At the ML-r²SCAN+rVV10 level, NaYTa₂TiSbO₁₁ [No. 8] shows a predicted band gap of 0.65 eV.